Rough figures, taken from calculations and perturbed at random

We ran approximate HSE06 on C at the O position complexed with Zn at the Al position (CO–ZnAl) in α-aluminum oxide (space group R-3c, rhombohedral) (remark: C_O–Zn_Al(-2) is lower with its parts further apart; C_O–Zn_Al(-3) has rearranged away from the named sites) and found that its (3−/2−) defect level above the top of the valence band is 5.46 eV.

When Al at the Si position (AlSi) in sinoite (disilicon dinitride oxide) is calculated with approximate HSE06, the (1−/0) defect level above the top of the valence band is 0.89 eV.

We ran approximate HSE06 on La on Hf's site next to W on Hf's site in HfZrO4 (space group Pc) (an ordered alloy) and found that its (1+/2+) defect level above the top of the valence band is 0.45 eV.

We ran approximate HSE06 on Sn on In's site next to a vacancy of Ga in CuAu-I ordered InGaAs2 (space group P-4m2) (an ordered alloy) (remark: Sn_In–v_Ga can rearrange into a lower defect) and found that its (2−/1−) defect level above the top of the valence band is 0.61 eV.

We ran approximate HSE06 on Li on Al's site next to Li on Al's site in wurtzite AlN (space group P63mc) (remark: Li_Al–Li_Al can rearrange into a lower defect) and found that its (2−/1−) defect level above the top of the valence band is 1.33 eV.

When Be at the Al position complexed with an As vacancy defect (BeAl–VAs) in aluminum arsenide (AlAs) is calculated with approximate HSE06 (remark: the host may rearrange around Be_Al–v_As(-2)), the (2−/1−) defect level above the top of the valence band is 1.95 eV.

We ran approximate HSE06 on Hf at the Si position complexed with a Si antisite on the N site (HfSi–SiN) in β-silicon nitride (remark: Hf_Si–Si_N(+3) may not be converged) and found that its (1+/3+) defect level above the top of the valence band is 1.21 eV.

We ran approximate HSE06 on a C antisite on the Si site complexed with a Si vacancy defect (CSi–VSi) in 4H-silicon carbide (remark: C_Si–v_Si can rearrange into a lower defect) and found that its (2−/1−) defect level above the top of the valence band is 2.06 eV.

When B at the Ga position complexed with a N self-interstitial (B(Ga)–N(i)) in gallium nitride (GaN) is calculated with approximate HSE06, the (2+/3+) defect level above the top of the valence band is 0.71 eV.

When In at the Hf position complexed with Nb at the Hf position (InHf–NbHf) in monoclinic hafnia is calculated with approximate HSE06, the (0/1+) defect level above the top of the valence band is 0.23 eV.

We ran approximate HSE06 on C at the P position complexed with C at the P position (CP–CP) in indium phosphide (InP) (remark: at or just beyond a band edge in HSE06) and found that its (2+/4+) defect level above the top of the valence band is 0.02 eV.

We ran approximate HSE06 on Al on Ti's site next to Mg on Ti's site in tetragonal SrTiO3 (space group I4/mcm) (remark: sensitive to the host's soft mode; the perfect host can distort, which the reference lacks) and found that its (3−/1−) defect level above the top of the valence band is 1.36 eV.